Predictions of a model fitted to DFT for real and hypothetical materials.

- triclinic N₁₅H₁₀BrClO₃Se [P1̄]: ML-r2SCAN+rVV10 hole mass 12.0 m_e
- orthorhombic Ba₂SrAs₄ [Fdd2]: ML-HSE06 with spin-orbit coupling where it matters, averaged at 300 K, over all directions HSE06 mean hole effective mass mh* 1.64 m_e
- trigonal SrNiCoF₆ [P3̄1c]: ML-r2SCAN+U hole mass 33 m_e
- trigonal LiGaUBr₆ [P3̄1c]: ML-r2SCAN+U+rVV10 hole mass 1.31 m_e
- rhombohedral NaTm₄Te₂IO₁₅ [R3c]: ML-r2SCAN hole mass 4.5 m_e
- Sc2Te3 [R-3c]: ML-r2SCAN hole mass 0.33 m_e
- tetragonal NaTlGa₂Te₄ [P4/mcc]: ML-r2SCAN hole mass 0.58 m_e
- CuLaO2 [P63/mmc]: ML-r2SCAN hole mass 4.6 m_e
- Fr8Sm3YIn4Cl24 [Aea2]: ML-r2SCAN+rVV10 hole mass 1.57 m_e
- C10H13N3O [P-1]: ML-r2SCAN+rVV10 hole mass 7.8 m_e
- triclinic B₂₃H₄₀N₂Se₅ [P1]: ML-r2SCAN+rVV10 hole mass 14.5 m_e
- hexagonal Ag₃GaI₄ [P6₃mc]: ML-r2SCAN+rVV10 hole mass 0.92 m_e
- orthorhombic Au₃ThS₇ [Imm2]: ML-r2SCAN+rVV10 hole mass 1.02 m_e
- SrGa2Br6·8H2O [P21212]: ML-r2SCAN+rVV10 hole mass 7.0 m_e
- triclinic C₁₄H₁₂O₂ [P1̄]: ML-r2SCAN+rVV10 hole mass 6.1 m_e
- Cs3ICl2 [P-3m1]: ML-r2SCAN+rVV10 hole mass 4.7 m_e